Machine-learning estimates, not calculations

Formula, Method, Remark, Work of separation per unit area [J m⁻²]
SrRuO3(100) on a LaNbO4(010) substrate, surrogate r2SCAN+rVV10, this method failed a lab check: work of separation, 1.35
P63/mmc Co(10-10) on Pnma BaCO3(001), surrogate r2SCAN+rVV10, this method failed a lab check: work of separation, 0.45
Pnnm CuSe2(101) on Pa-3 PdAs2(100), surrogate r2SCAN+rVV10, -, 0.9
Al4C3(0001) on a Rb2PtC2(10-10) substrate, surrogate r2SCAN+rVV10, -, 0.33
K(110) on a TaRu(101) substrate, surrogate r2SCAN+rVV10, -, 1.11
I4/mcm Co2B(110) on Im-3m Ta(110), surrogate r2SCAN+rVV10, -, 5.18
ScGe(111) on a V2C(010) substrate, surrogate r2SCAN+rVV10, -, 3.18
NdZn(110) on a Ni2Si(100) substrate, surrogate r2SCAN+rVV10, -, 3.3